Rough figures, taken from calculations and perturbed at random.

Note that the approximate r²SCAN formation energy of a vacancy for vacancy-assisted diffusion of substitutional In on Al sites in aluminum is about 0.86 eV.
Approximate r²SCAN formation energy of a vacancy for vacancy-assisted diffusion of substitutional Cu on Au sites in gold: 0.8 eV.
Estimated formation energy of a vacancy for vacancy-assisted diffusion of substitutional Pd on Ir sites in iridium (approximate r²SCAN): 1.55 eV.
For the formation energy of a vacancy of vacancy-assisted diffusion of substitutional Al on Ti sites in hcp titanium, approximate r²SCAN yields about 2.6 eV.
System: vacancy-assisted diffusion of substitutional W on Ni sites in nickel; functional: approximate r²SCAN; formation energy of a vacancy: about 1.35 eV.
